Rough figures, taken from calculations and perturbed at random

With approximate HSE06, we obtain for germanium at an aluminum site paired with a hydrogen interstitial in wurtzite AlN a 0/-2 thermodynamic level (from VBM) of 4.87 eV.

Calculations on carbon replacing a silicon atom paired with hafnium in place of one silicon atom in β-Si3N4 with approximate HSE06 yield a -2/-3 level relative to the VBM of 4.24 eV.

With approximate HSE06, we obtain for the nearest-neighbour configuration of the Mg-on-Zr substitution and substitutional Ga on the Zr site in monoclinic ZrO2 (remark: the host may rearrange around Ga_Zr–Mg_Zr(-1)) a -1/-3 level, VBM-referenced of 2.61 eV.

With approximate HSE06, we obtain for the V_As-V_Ga complex in CuAu-I ordered InGaAs2 (P-4m2) (an ordered alloy) (remark: at or just beyond a band edge in HSE06) a +1/0 thermodynamic level (from VBM) of 0.21 eV.

With approximate HSE06, we obtain for one F atom in place of a host N atom immediately neighbouring substitutional C on the Ga site in hexagonal GaN a ε(+3/+2) above the valence band maximum of 2.29 eV.

Calculations on the Zr_Y-V_O pair in C-type Y2O3 with approximate HSE06 yield a transition level above valence band (+3/+2) of 2.63 eV.

With approximate HSE06, we obtain for Zn substituting for Ga as a nearest neighbour of N substituting for O in β-Ga2O3 (remark: N_O–Zn_Ga(+1) is lower with its parts further apart; N_O–Zn_Ga(+1) has rearranged away from the named sites; the host may rearrange around N_O–Zn_Ga(+1)) a position of the +2/+1 level above the VBM of 1.2 eV.

With approximate HSE06, we obtain for the nearest-neighbour configuration of N substituting for O and substitutional C on the O site in monoclinic HfO2 (P21/c) (remark: the host may rearrange around C_O–N_O(+5); a level of C_O–N_O may be missing) a transition level above valence band (+5/+3) of 2.16 eV.

Calculations on a nearest-neighbor pair of a vacancy on the selenium site and a V_Se vacancy in bulk 2H-WSe2 with approximate HSE06 (remark: at or just beyond a band edge in HSE06) yield a ε(-1/-2) referenced to the valence band edge of 1.26 eV.

With approximate HSE06, we obtain for the S-on-Ge substitution adjacent to one Al atom in place of a host Ge atom in germanium a transition level for +1/0 relative to the VBM of 0.38 eV.

Calculations on Zr on the Al site beside substitutional Hf on the Al sublattice in alpha-Al2O3 with approximate HSE06 yield a 0/-1 ionization level above the VBM of 6.47 eV.

Calculations on a nearest-neighbor pair of an O_i interstitial and a Sc_Si substitution in 4H-SiC (P63mc) with approximate HSE06 yield a position of the +1/0 level above the VBM of 0.55 eV.

With approximate HSE06, we obtain for a vacancy left by a missing Ge atom and the F_O substitutional defect on neighbouring sites in quartz-type GeO2 (remark: F_O–v_Ge(+1) can rearrange into a lower defect; F_O–v_Ge can rearrange into a lower defect) a location of ε(+1/0) above the valence band edge of 2.4 eV.

With approximate HSE06, we obtain for zinc substituting for indium in bixbyite In2O3 (remark: the host may rearrange around Zn_In(+1)) a transition level for +1/0 relative to the VBM of 1.03 eV.

Calculations on a complex of an extra H atom between lattice sites and the C_O substitutional defect at nearest-neighbour separation in α-quartz SiO2 with approximate HSE06 (remark: the host may rearrange around C_O–H_i(-3); C_O–H_i(-3) may not be converged; at or just beyond a band edge in HSE06) yield a -1/-3 charge-state transition energy above the VBM of 8.09 eV.

With approximate HSE06, we obtain for a nearest-neighbor pair of the Ga vacancy and In in place of one Ga atom in ZB GaAs (remark: In_Ga–v_Ga can rearrange into a lower defect) a thermodynamic 0/-1 level above the valence band of 0.42 eV.

With approximate HSE06, we obtain for a missing strontium atom beside a niobium atom occupying a titanium site in antiferrodistortive SrTiO3 (remark: sensitive to the host's soft mode; the perfect host can distort, which the reference lacks; the host may rearrange around Nb_Ti–v_Sr(+2); a lower state of Nb_Ti–v_Sr(+2) may be missing) a ε(+2/-1) referenced to the valence band edge of 0.47 eV.

Calculations on a nearest-neighbor pair of N on the O site and B at a Si site in orthorhombic Si2N2O with approximate HSE06 yield a transition level above valence band (+2/+1) of 0.29 eV.

Calculations on an extra, interstitial H atom in c-Si with approximate HSE06 yield a location of ε(+1/-1) above the valence band edge of 0.44 eV.

Calculations on a vacant Zr site in the first coordination shell of the V_O defect in ZrSiO4 (I41/amd) with approximate HSE06 yield a thermodynamic charge transition level (0/-2) from the valence band of 1.39 eV.

With approximate HSE06, we obtain for Se substituting for P next to an In vacancy in cubic InP (F-43m) (remark: Se_P–v_In can rearrange into a lower defect) a -1/-2 ionization level above the VBM of 1.16 eV.

Calculations on a nearest-neighbor pair of substitutional N on the O sublattice and La substituting for Zr in HfZrO4 (Pc) (an ordered alloy) with approximate HSE06 yield a +2/+1 charge-state transition energy above the VBM of 2.13 eV.

With approximate HSE06, we obtain for substitutional P on the Si site in the first coordination shell of the B_Si substitutional defect in HfSiO4 (I41/amd) a +1/0 charge-state transition energy above the VBM of 0.71 eV.

Calculations on Al on La's site next to F on O's site in A-La2O3 with approximate HSE06 yield a transition level for +1/0 relative to the VBM of 4.92 eV.